Output of a DFT surrogate for materials that may not exist.

wolframite-type InNbO4(110)/tetragonal GeO2(110) interface by ML-r²SCAN+rVV10 (remark: this method failed a lab check) => interfacial work of separation 1.16 J/m²
orthorhombic perovskite KNbO3(010)/antifluorite K2Te(111) interface by ML-r²SCAN+rVV10 (remark: this method failed a lab check) => interfacial work of separation 0.35 J/m²
pyrite-type PtAs2(100)/cubic V3Sn(110) interface by ML-r²SCAN+rVV10 (remark: this method failed a lab check) => interfacial work of separation 4.27 J/m²
Pmmn CuTe(001) on Fd-3m C(111) by ML-r²SCAN+rVV10 (remark: this method failed a lab check) => interfacial work of separation 1.28 J/m²